Estimates, from a fitted model

# ML-estimated bandgap [electronvolts]; ML-estimated melting point [kelvins]; ML-estimated enthalpy of formation from the elements [eV/atom]
CrSeO, 1.04 1434 -1.38
K3Nb2PS11, 2.11 938 -0.99
CsFe2Cl5 [I4/mcm], 3.30 823 -1.48
Cd3SiO, 0.80 819 -0.45
K2PdBr2.53Cl1.47, 1.71 728 -1.49
CeAsS3, 1.83 1297 -1.35
Pb0.96Mg0.04MoO3, 0.84 1420 -1.73
Cs0.9Rb0.1MgSb, 0.99 1170 -0.68
Cs6Y4Cd9Te6Se12, 2.13 1329 -1.25
PbSc2Se6Sr, 1.10 1401 -1.54
RbNaNb2Se7, 1.31 994 -0.93
LaMn0.9Co0.1O3 [Pnma], 1.24 1971 -2.94
CsSb0.92Bi0.08Se2, 1.41 883 -0.75
Ba2SiSe4, 3.00 1506 -1.70
EuCu2Ge0.94O0.06S4, 2.20 1277 -1.01
Fe3.96Al0.04P2Br3, 1.15 922 -0.56